Estimates, from a fitted model

For each compound: ML-estimated fundamental gap [eV]; ML-estimated formation enthalpy [eV/atom]
Rb2CaHCl5: 7.5 -2.2
Co0.95I0.05Br2: 3.6 -0.70
NaNdGa4Se7.94S0.06: 2.5 -1.1
As7 K1 Mn6 S24: 2.0 -0.45
F1 H8 N4 P1: 6.3 -0.54
Ga0.026Ge0.966Sn0.0056Sb0.0024: 0.65 0.02
EuLi0.98S0.02Sb: 0.76 -1.1
LiTa0.23Nb0.77O3: 3.9 -2.8